Rough figures, taken from calculations and perturbed at random

[approximate HSE06] Si-I, Ag_Si–Hᵢ center (remark: at or just beyond a band edge in HSE06): double acceptor level (−/2−) above E_v = 1.06 eV